Crystal; Space group; Functional; Bulk modulus B_0 [GPa]
orthorhombic IrMn3O5; Immm; ML-r2SCAN; 159
orthorhombic Bi2SrZr2; Ibam; ML-r²SCAN+rVV10; 60
monoclinic LiCa2O5P; Cc; ML-r²SCAN+U; 85
rhombohedral Fe2Cu20O13; R-3m; ML-r²SCAN+U; 102
tetragonal YB; P4/mmm; ML-r2SCAN; 81
YCuSi; I41md; ML-r2SCAN; 102
Pt8Sb; I4/mmm; ML-r2SCAN; 245
Co3Pd9Se8S16; C2/m; ML-r²SCAN+rVV10; 65
tetragonal Nb5Zr6Lu5N14; P4/mmm; ML-PBEsol; 240
Bi4TeAs3Au4; P1; ML-r²SCAN+rVV10; 59
Cu2WTe4; Pban; ML-r2SCAN; 17.9
rhombohedral InPd3Mg2; R-3m; ML-r2SCAN; 105
orthorhombic Rh3Pt9Pd3Cu; Imma; ML-r2SCAN; 239
tetragonal Cu2YSi2; I4/mmm; ML-r²SCAN+rVV10; 130
hexagonal In2Fr3Br9; P6_3/mmc; ML-r²SCAN+rVV10; 14.9
orthorhombic MoNbHfLa3O12; Pnma; ML-r2SCAN; 128